Approximate values from a learned model for possibly hypothetical materials

Compound & Symmetry & System & Theory & Remark & Result \\
\hline
NaSrSnSbO₆ & P2₁ & - & ML-r2SCAN+rVV10 & - & K_0 157 GPa \\
β-Ga2O3/β-AlIn0.25Ga0.75O3 on β-Al0.25Ga1.75O3(010) & - & - & an ML model of a dielectric-dependent hybrid + SOC & this method failed a lab check & E_v(β-Ga₂O₃) - E_v(β-AlIn₀.₂₅Ga₀.₇₅O₃) 0.07 eV \\
Au(001) on CaO(001) (rock salt structure) & - & - & ML-r2SCAN+rVV10 with HSE06 band edges & - & Schottky barrier height for electrons 3.43 eV \\
Ga₀.₄₃₇₅Al₀.₅₆₂₅As/Al₀.₆₂₅Ga₀.₃₇₅P₀.₇₅Sb₀.₂₅ heterojunction, (001) orientation, at the in-plane lattice constant of GaAs & - & - & ML-HSE06 + SOC & this method failed a lab check & E_v(Al₀.₅₆₂₅Ga₀.₄₃₇₅As) - E_v(Al₀.₆₂₅Ga₀.₃₇₅P₀.₇₅Sb₀.₂₅) -0.12 eV \\
BeTe (001)–AuZn interface & - & - & ML-r2SCAN meta-GGA & - & specific interfacial energy 0.61 J m⁻² \\
Si₁₁As₇(100) & P2/m & - & ML-r2SCAN meta-GGA & - & IP 5.32 eV \\
AlGaN₂ (101̄0)–Pt interface & - & - & ML-r2SCAN with HSE06 band edges & this method failed a lab check & Schottky barrier height for electrons 2.33 eV \\
amorphous La35S21Te24Se20 & - & - & ML-r2SCAN+rVV10 & a learned potential made the glass & E_form -1.58 eV atom⁻¹ \\
Rb₄MgMoN₄ & I222 & - & ML-HSE06 hybrid DFT & - & estimated bandgap 2.71 eV \\
amorphous Zr90Hf10 oxynitride with 16% N & - & - & ML-r2SCAN meta-GGA & a learned potential made the glass & static relative permittivity ε_r 25.9 \\
MgIrAl₅ & P4/mmm & - & ML-r2SCAN meta-GGA & - & K_0 100 GPa \\
Ba4MgSn11O16 & Pm & neutral O vacancy, O-rich & ML-r2SCAN+U & - & E_form 3.69 eV \\
Mo in the Ni matrix (T = 800 K) & - & - & ML-r2SCAN meta-GGA & - & ΔG_seg (bulk → GB) -0.28 eV \\
amorphous SrO-HfO₂-SiO₂ (molar ratio 39:37:24) & - & - & ML-r2SCAN+rVV10 & a learned potential made the glass & gravimetric density 5.71 g/cm3 \\
Ca4Bi2O & I4/mmm & (107) surface, from the bulk band edges & ML-r2SCAN+rVV10 & - & IP 3.38 eV \\
SnNiF4 & C2/c & Ni and Sn on each other's sites, charge: 0 & ML-r2SCAN+U & - & site-exchange energy for two neighboring atoms 1.70 eV \\